Estimates from a network trained on simulations for materials that may not exist (not calculations):

We ran ML-r2SCAN+rVV10 on Th3Sb3As (R3c) and found that its 11 component of the elastic stiffness tensor in Voigt notation is 146 GPa.
We ran ML-r2SCAN+rVV10 on La6InP2Se3 (C2/m) and found that its 11 component of the elastic stiffness tensor in Voigt notation is 123 GPa.
We ran ML-r2SCAN+rVV10 on Cs2NaAuCl6 (I4/mmm) and found that its 11 component of the elastic stiffness tensor in Voigt notation is 36 GPa.
We ran ML-r2SCAN on TaPdAs4 (Cm) and found that its 11 component of the elastic stiffness tensor in Voigt notation is 202 GPa.